Surrogate-model predictions

[surrogate r2SCAN+rVV10] Pmmn Cu3Ge(001) on Fm-3m NbN(100): W_sep = 1.71 J/m²
[surrogate r2SCAN+rVV10] P63mc ZnO(11-20) on Pnma Sr2Sn(100): W_sep = 1.57 J/m²